Estimated by a model fitted to DFT

Within ML-HSE06, Ca occupying one Hf site as a nearest neighbour of Si at a site normally held by Zr in Hf0.5Zr0.5O2 in hafnia's polar orthorhombic form, with Hf and Zr in alternate (001) planes is found to have a fixed-charge binding energy for Ca_Hf(-2) + Si_Zr(0) → Ca_Hf–Si_Zr(-2) of 0.54 eV.

Within ML-predicted HSE06, tellurium substituting for oxygen next to interstitial nitrogen in monoclinic HfO2 is found to have a complex binding energy with E_F at mid-gap of 0.54 eV.